Surrogate-model predictions for possibly hypothetical materials.

Task: estimate the ML-HSE result for the (001) face of orthorhombic VK₂O₂F₃ (space group #62) (from the bulk band edges).
Answer: valence band maximum below the vacuum level 6.7 eV